# ML estimates for known or invented materials

Formula	Space group	Method	DOS(EF) [per eV per atom]
As	P6/mmm	ML-r2SCAN+rVV10	0.110